Estimated by a model fitted to DFT

ML-predicted r²SCAN+rVV10 predicts that Cmcm YGe3(010) on I-4 Zr3Te(100) has a work of separation of 3.05 J/m².
ML-predicted r²SCAN+rVV10 gives Fd-3m YNi2(100) on Pca21 ZrO2(100) (remark: this method failed a lab check: work of separation) a work of separation of 2.39 J/m².
ML-predicted r²SCAN+rVV10 gives Fm-3m ZrO2(111) on R-3m TlBiS2(0001) a work of separation of 0.27 J/m².
ML-predicted r²SCAN+rVV10 predicts that Fd-3m NdMg2(100) on P4/nmm SrTiN2(001) (remark: this method failed a lab check: work of separation) has a work of separation of 1.25 J/m².
ML-predicted r²SCAN+rVV10 gives Cmcm TlI (010) on P-31m CaSb2O6 (10-11) a work of separation of 0.42 J/m².
ML-predicted r²SCAN+rVV10 predicts that P6_3/mcm Sc5Si3 (10-10) on Fm-3m NaCl (100) (remark: this method failed a lab check: work of separation) has a work of separation of 0.57 J/m².
ML-predicted r²SCAN+rVV10 predicts that Pnnm PtGe2 (010) on I-42d CuAlSe2 (110) (remark: this method failed a lab check: work of separation) has a work of separation of 1.05 J/m².
ML-predicted r²SCAN+rVV10 predicts that P63/m Nb3Te4(10-10) on Pnma YAlO3(001) (remark: this method failed a lab check: work of separation) has a work of separation of 1.08 J/m².
ML-predicted r²SCAN+rVV10 predicts that I4/mmm TaNi2(110) on Pm-3m SrHg(100) has a work of separation of 2.39 J/m².
ML-predicted r²SCAN+rVV10 gives Pnma Nb2C (100) on Pmc2_1 AlGaN2 (010) [wurtzite (10-10)] (remark: this method failed a lab check: work of separation) a work of separation of 3.74 J/m².
ML-predicted r²SCAN+rVV10 predicts that Im-3m W (110) on I4/mmm Ba2SnO4 (001) (remark: this method failed a lab check: work of separation) has a work of separation of 1.03 J/m².
ML-predicted r²SCAN+rVV10 gives Sr(111) on AlN(10−10) (wurtzite structure) (remark: this method failed its lab check) a work of separation of 1.56 J/m².
ML-predicted r²SCAN+rVV10 gives P2/c YTaO4 (001) on I4_1/amd TiO2 (101) a work of separation of 1.3 J/m².
ML-predicted r²SCAN+rVV10 gives Pnnm CaBr2 (010) on Pnma Ca2GeO4 (101) a work of separation of 1.14 J/m².
ML-predicted r²SCAN+rVV10 gives Fm-3m Ir2P(110) on R3m BaTiO3(11-20) (remark: this method failed a lab check: work of separation) a work of separation of 1.44 J/m².
ML-predicted r²SCAN+rVV10 predicts that P63/mmc Mg(0001) on F-43m GaP(100) (remark: this method failed a lab check: work of separation) has a work of separation of 1.61 J/m².
ML-predicted r²SCAN+rVV10 predicts that P6_3/mmc V2AlC (0001) on P4_12_12 SiO2 (101) (remark: this method failed a lab check: work of separation) has a work of separation of 3.24 J/m².
ML-predicted r²SCAN+rVV10 predicts that Fm-3m Au (100) on Im-3m Ra (110) has a work of separation of 2.09 J/m².
ML-predicted r²SCAN+rVV10 predicts that P6_3/mmc PtSn (10-10) on Fm-3m HfC (100) has a work of separation of 1.33 J/m².
ML-predicted r²SCAN+rVV10 predicts that C2/c CaAl4O7 (100) on I4_1/amd TaBO4 (110) has a work of separation of 1.28 J/m².
ML-predicted r²SCAN+rVV10 predicts that Im-3m W (110) on Pnma CaZrO3 (100) (remark: this method failed a lab check: work of separation) has a work of separation of 2.21 J/m².
ML-predicted r²SCAN+rVV10 predicts that I4_1md TaP (101) on Fm-3m Pb (100) has a work of separation of 1.65 J/m².
ML-predicted r²SCAN+rVV10 gives Fm-3m CrN (100) on P4/nmm PbClF (001) a work of separation of 0.58 J/m².
ML-predicted r²SCAN+rVV10 predicts that P6_3/mcm Ti5Si3 (10-10) on Imm2 Cu2GeTe3 (010) has a work of separation of 2.21 J/m².